Rough figures, taken from calculations and perturbed at random

Formula; Space group; Case; Theory; Remark; Result
bixbyite In2O3; Ia-3; Mo on In's site next to Zr on In's site; approximate hybrid DFT (HSE06); -; pairing energy for Mo_In^{+1} + Zr_In^{+1} → (Mo_In–Zr_In)^{+2} (positive if bound) -0.78 eV
diamond cubic Si; Fd-3m; vacancy of Si next to interstitial H; approximate hybrid DFT (HSE06); -; pairing energy for V_Si^{0} + H_i^{+1} → (V_Si–H_i)^{+1} (positive if bound) 2.17 eV
2H-MoS2; No. 194; molybdenum monovacancy complexed with nitrogen on the sulfur site; approximate hybrid DFT (HSE06); "the host may rearrange around N_S–v_Mo(-3); N_S–v_Mo(-3) may not be converged; N_S–v_Mo can rearrange into a lower defect"; pairing energy for N_S^{-1} + V_Mo^{-2} → (N_S–V_Mo)^{-3} (positive if bound) 0.1 eV
monoclinic HfO2; P21/c; Sn on Hf's site next to W on Hf's site; approximate hybrid DFT (HSE06); some electrons of W_Hf(-3) may be the host's own; pairing energy for Fermi energy at the conduction band edge (positive if bound) -0.91 eV